Read every value below as a machine-learned estimate of what the stated method would give, not as a calculation or measurement. Some random noise has been added.

Within ML-HSE06 hybrid DFT, the Eb for neutral defects (positive if bound) for the Si(P)-Ni(i) associate in GaP comes to 1.5 eV.
With exchange and correlation described by ML-HSE06 hybrid DFT, the complex binding energy (neutral defects, positive means attraction) for a defect pair of a zinc atom occupying a scandium lattice site and a boron interstitial (Zn_Sc–B_i) in cubic Sc2O3 is about 5.6 eV.
The ML-HSE06 hybrid DFT data give the E_bind for neutral defects (positive if bound) for a Sr–vacancy defect pair (SrB–VN) in cubic BN (F-43m, no. 216) as about 9.5 eV.
Note on Ga-site Ag neighboring Ga-site Bi (AgGa–BiGa) in CuAu-I ordered In0.5Ga0.5As (alloy in an ordered configuration): binding energy Eb for neutral pair from neutral constituents (> 0 is attractive) with ML-HSE06 hybrid DFT is about 1.58 eV.
ML-HSE06 hybrid DFT predicts the complex binding energy (neutral defects, positive = bound) for the complex formed by a substitutional Te impurity at the O site and a substitutional Hf impurity at the Zr site in zircon-type ZrSiO<sub>4</sub> to be 0.58 eV.
Estimated pairing energy for neutral pair from neutral constituents (energy released on pairing) for C on O's site next to Sb on O's site in Si2N2O (Cmc21) (ML-HSE06 hybrid DFT): 1.5 eV.
The short answer is that the ML-HSE06 hybrid DFT binding energy (positive if they attract) (between neutral defects) for a nearest-neighbor In(Ca)–O(F) pair in CaF2 (No. 225) is 5.58 eV.
Result for an Al–O defect pair (Al_W–O_Se) in 2H-tungsten diselenide (No. 194), ML-HSE06 hybrid DFT level, pair binding energy for neutral defects (positive = bound): 0.3 eV.
The pair binding energy (neutral pair from neutral constituents, energy cost of separating the pair) for interstitial Cl next to interstitial Pd in 2H-MoS2 (P63/mmc), according to ML-HSE06 hybrid DFT, is 0.9 eV.
For a vacancy of La next to interstitial Na in hexagonal La2O3 (P-3m1), the pair binding energy for neutral defects (energy cost of separating the pair) expected from ML-HSE06 hybrid DFT is about 5.8 eV.
With exchange and correlation described by ML-HSE06 hybrid DFT, the association energy for neutral pair from neutral constituents (isolated defects minus complex) for a pair made of Sb substituting for O and B substituting for Ce in fluorite CeO<sub>2</sub> is about 4.5 eV.
With ML-HSE06 hybrid DFT, the binding energy (positive if they attract) (between neutral defects) for In on Zr's site next to Mn on Zr's site in monoclinic ZrO2 (P21/c) is 0.8 eV.
Modelling the vacancy-tantalum pair (VO–TaTi) in anatase (titanium dioxide) with ML-HSE06 hybrid DFT, one finds that the pair binding energy (positive if bound) for neutral pair from neutral constituents is about -0.6 eV.
The table lists the ML-HSE06 hybrid DFT binding energy E_b for neutral pair from neutral constituents (isolated defects minus complex) for a vacancy of O next to Br on O's site in cubic Sc2O3 (Ia-3) as -0.9 eV.
For the binding energy of the complex (neutral pair from neutral constituents, energy released on pairing) of interstitial Hf paired with interstitial Mo in bixbyite In<sub>2</sub>O<sub>3</sub>, ML-HSE06 hybrid DFT yields -0.53 eV.
Within ML-HSE06 hybrid DFT, the pairing energy (positive means attraction) for neutral defects for Ru on Ga's site next to interstitial Zn in CuAu-I ordered InGaAs2 (P-4m2, an ordered alloy) comes to 0.78 eV.
Here the binding energy of the complex (positive means attraction) for neutral pair from neutral constituents for vanadium on Sr's site next to interstitial Ag in tetragonal SrTiO3 (I4/mcm) is given by ML-HSE06 hybrid DFT as about 3.1 eV.
